film of YAg(110) on hexagonal BN(0001) / ML-r2SCAN+rVV10 with HSE06 band edges (remark: this method failed a lab check) / electron barrier height: 1.19 eV
film of WN(0001) on Ba2ZrO4(001) / ML-r2SCAN+rVV10 with HSE06 band edges (remark: this method failed a lab check) / electron barrier height: 0.66 eV
film of TaN(11-20) [P-6m2] on TiO2(101) [I4_1/amd] / ML-r2SCAN+rVV10 with HSE06 band edges (remark: this method failed a lab check) / electron barrier height: 0.11 eV
film of Ir4Si5(001) on PbSe(100) / ML-r2SCAN+rVV10 with HSE06 band edges (remark: this method failed a lab check) / electron barrier height: -0.23 eV
film of RuO2(100) on ZrGeO4(112), lattice match 2 / ML-r2SCAN+rVV10 with HSE06 band edges (remark: this method failed a lab check) / electron barrier height: 3.28 eV
film of Al(110) on AgYTe2(001) / ML-r2SCAN+rVV10 with HSE06 band edges (remark: this method failed a lab check) / electron barrier height: 0.48 eV
film of Ag(110) on Cs2O(0001) / ML-r2SCAN+rVV10 with HSE06 band edges (remark: this method failed a lab check) / electron barrier height: 1.70 eV
Pnma Ni2Si(001) on R-3m Ba3P2O8(0001) / ML-r2SCAN+rVV10 with HSE06 band edges (remark: this method failed a lab check) / electron barrier height: 3.33 eV
film of VNi3(101) on ZnGeN2(010) / ML-r2SCAN+rVV10 with HSE06 band edges (remark: this method failed a lab check) / electron barrier height: 0.99 eV
film of NbGa3(001) on Sr3Sn2O7(100) / ML-r2SCAN+rVV10 with HSE06 band edges (remark: this method failed a lab check) / electron barrier height: 0.06 eV
film of CoGa3(001) on Ba2HfS4(001) / ML-r2SCAN+rVV10 with HSE06 band edges (remark: this method failed a lab check) / electron barrier height: -0.45 eV
film of Ru2Si(001) on Y2O3(110) / ML-r2SCAN+rVV10 with HSE06 band edges (remark: this method failed a lab check) / electron barrier height: 1.93 eV
Fm-3m Al(110) on P3121 Te(10-10) / ML-r2SCAN+rVV10 with HSE06 band edges (remark: this method failed a lab check) / electron barrier height: 0.29 eV
P-3m1 Ag2F(10-10) on R-3m Bi2Te2Se(0001) / ML-r2SCAN+rVV10 with HSE06 band edges (remark: this method failed a lab check) / electron barrier height: -0.71 eV
film of MoSi2(101) on BaGeO3(001) / ML-r2SCAN+rVV10 with HSE06 band edges (remark: this method failed a lab check) / electron barrier height: 0.67 eV
film of IrO2(101) on CaNb2O6(100) / ML-r2SCAN+rVV10 with HSE06 band edges (remark: this method failed a lab check) / electron barrier height: 2.85 eV